These calculated values have been blurred a little, so none is exact.

The table lists the approximate DFT-HSE06 binding energy of the complex for neutral pair from neutral constituents (> 0 is attractive) for a vacant O site next to a N atom occupying an O lattice site in rutile germanium oxide as 1.27 eV.
For F migration by the vacancy mechanism in Si2N2O (Cmc21, orthorhombic, on N's site, paired with a vacancy of N, charge +3) (remark: r2SCAN's barrier changed by -0.31 eV from the smaller supercell to the larger, so it may not be converged in the cell's size; The guest and the vacancy have formal charges of one sign, so they may repel, and be kept together only by the definition; At the highest saddle the closed shell isn't the lowest electronic state), the approximate DFT-r2SCAN upper-bound estimate of the three-dimensional migration energy barrier is about 6.3 eV.
Within approximate DFT-HSE06, the migration barrier E$_{m}$ in the [0 0 1] direction for Sb$_{i}$ diffusion in trisilicon tetranitride (No. 176, β-phase, 1+ charge state) comes to about 0.5 eV.
What does approximate DFT-r2SCAN give for the energy to transfer the dopant from the Si$_{0.5}$Ge$_{0.5}$ interior to the interface of Se in place of Ge or Si at the interface of Si0.5Ge0.5 on Si(111) (1.95×10¹⁴ per cm²) (remark: the alloy is an ordered stand-in)? about 0.0 eV.
